compound & space group & system & method & result \\
\hline
TiTe7Se8O32 & P1 & (111) surface & ML-r²SCAN & surface energy 0.36 J/m2 \\
Cr10Co3Ni15Sn2 & P-1 & - & ML-r²SCAN & room-temperature resistivity 97 μΩ-cm \\
BiGaAl$_{2}$S$_{6}$ & C2/c & - & ML-r2SCAN+rVV10 & m$_{e}$* 0.85 mₑ \\
La$_{6}$NiAu$_{2}$N & P2$_{1}$/c & neutral N vacancy ($\mathrm{V_{N}}$), N-rich conditions & ML-r²SCAN & formation energy E$_{f}$ 3.36 eV \\
(131)-oriented LaPdGe$_{2}$ surface & Cmcm & - & ML-r²SCAN & work function 3.81 eV \\
Zr$_{6}$PdBe$_{2}$ & P$\bar{6}$2m & - & ML-r²SCAN & compression modulus 110 GPa \\
Be2AlO2N & R3m & neutral O vacancy, O-rich & ML-r²SCAN & formation energy E$_{f}$ 7.49 eV \\
VO(PO4) & P42/mbc & - & ML-r²SCAN & ε$_{∞}$ 4.00 \\